Machine-learning estimates, not calculations

With ML-estimated r²SCAN+rVV10, we obtain for the Cu3Sn(100)/MoC(10-10) interface a W_sep of 3.06 J/m².
Calculations on Sc(0001) on LaAlO3(10−10) (rhombohedral perovskite structure) with ML-estimated r²SCAN+rVV10 (remark: this method failed a lab check: a work of adhesion's change between two substrates) yield a W_sep of 2.59 J/m².